Learned estimates of DFT results for possibly hypothetical materials:

When Zn5Ga10Te12S8 (I-42m) is calculated with ML-G0W0 with spin-orbit coupling, the predicted E_gap is 1.96 eV.

We ran an ML model of an optimally tuned hybrid with spin-orbit coupling on Li5AlTe4 (P2_1/m) and found that its predicted E_gap is 3.31 eV.

When Li2YBiTe (R-3m) is calculated with ML-QSGW, the predicted E_gap is 1.20 eV.

When Fr2CsBr3F18 (I4_122) is calculated with ML-hybrid DFT (HSE06), the predicted E_gap is 5.41 eV.

When LaNaOS (P4/nmm) is calculated with ML-DD-RSH-CAM with spin-orbit coupling, the predicted E_gap is 5.08 eV.

When Mg3In2BH (P2) is calculated with ML-hybrid DFT (HSE06), the predicted E_gap is 0.00 eV.

We ran an ML model of an optimally tuned hybrid with spin-orbit coupling on AsON (I212121) and found that its predicted E_gap is 4.87 eV.

We ran ML-hybrid DFT (HSE06) on Na3Al2H9 (P63/mmc) and found that its predicted E_gap is 4.07 eV.

When NbCoAuZn (P4mm) is calculated with ML-hybrid DFT (HSE06), the predicted E_gap is 0.00 eV.

We ran ML-hybrid DFT (HSE06) on BMoSeS5 (Pbcn) and found that its predicted E_gap is 1.92 eV.

When Cu4MnGe3 (Pmm2) is calculated with ML-hybrid DFT (HSE06), the predicted E_gap is 0.00 eV.

We ran ML-hybrid DFT (HSE06) on KInSe2 (C2/c) and found that its predicted E_gap is 2.55 eV.